{"formula": "Rb3V5O14", "sg": "P31m", "xc": "ML-DFT (r2SCAN)", "hole density-of-states effective mass [m_0]": 8}
{"formula": "KNaFeSO5", "sg": "C2/c", "xc": "ML-r²SCAN+U", "hole density-of-states effective mass [m_0]": 16}